Machine-learning estimates, not calculations

With ML-predicted HSE06, we obtain for C in place of one Al atom next to a Li atom occupying an Al site in wurtzite AlN (P63mc) (remark: shallow levels aren't counted) a 0/-1 level relative to the VBM of 1.58 eV.
Calculations on the O_P-Si_P complex in zinc-blende GaP with surrogate HSE06 yield a Fermi-level-dependent binding energy at mid-gap of 0.54 eV.
Calculations on substitutional Sr on the Ga site directly beside the In-on-Ga substitution in zinc-blende GaAs with estimated HSE06 yield a binding energy in the neutral charge state of 0.02 eV.
Calculations on the H_i-K_i complex in beta-Ga2O3 (C2/m) with ML-HSE06 yield a pair binding energy at total charge +2 of -0.21 eV.
With ML-predicted HSE06, we obtain for a complex of a S atom occupying a N site and Ti at a Ga site in wurtzite GaN (P63mc) an equilibrium binding energy at the conduction band's bottom of 0.29 eV.
With ML-HSE06, we obtain for niobium substituting for hafnium paired with phosphorus in place of one oxygen atom in monoclinic HfO2 a binding energy (positive if they attract) (Nb_Hf(+1) + P_O(+3) → Nb_Hf–P_O(+4)) of -0.15 eV.
With estimated HSE06, we obtain for an extra Co atom between lattice sites directly beside a vacancy on the Be sublattice in wurtzite BeO a neutral binding energy of 11.33 eV.
Calculations on a single Cu atom replacing Zn directly beside a single Sb atom replacing Zn in wurtzite ZnO with ML-predicted HSE06 yield a pair binding energy at total charge +1 of 0.4 eV.
With ML-HSE06, we obtain for Na replacing a Zr atom beside a Ge atom occupying a Zr site in m-ZrO2 a binding energy (positive if they attract) (Ge_Zr(0) + Na_Zr(-1) → Ge_Zr–Na_Zr(-1)) of 0.93 eV.
With surrogate r2SCAN, we obtain for Ag migration by the vacancy mechanism in NiSi (Pnma) (orthorhombic, on Ni's site, paired with a vacancy of Ni) an activation energy for migration of 2.47 eV.
With estimated HSE06, we obtain for the P_Ge-Cr_i complex in diamond-cubic Ge (Fd-3m) (remark: shallow levels aren't counted) a transition level above valence band (+2/+1) of 0.26 eV.
Calculations on a nearest-neighbor pair of substitutional lithium on the germanium sublattice and cadmium substituting for germanium in rutile GeO2 with estimated HSE06 (remark: shallow levels aren't counted) yield a 0/-1 level below the conduction band minimum of 2.7 eV.